| crystal | method | remark | predicted Tauc gap [eV] |
|---|---|---|---|
| amorphous In8Ga8Sb4Se80 | ML-r²SCAN with HSE06's shift | a learned potential made the glass; this method failed a lab check | 1.26 |
| non-crystalline W–Ge–As (56 at.% W, 35 at.% Ge and 9 at.% As) | ML-r²SCAN with HSE06's shift | a learned potential made the glass; this method failed a lab check | 2.41 |
| non-crystalline tantalum silicon oxide (Si/(Ta+Si) = 0.43) | ML-r²SCAN with HSE06's shift | a learned potential made the glass; this method failed a lab check | 5.01 |
| non-crystalline Hf–Te (41 at.% Hf and 59 at.% Te) | ML-r²SCAN with HSE06's shift | a learned potential made the glass; this method failed a lab check | 1.79 |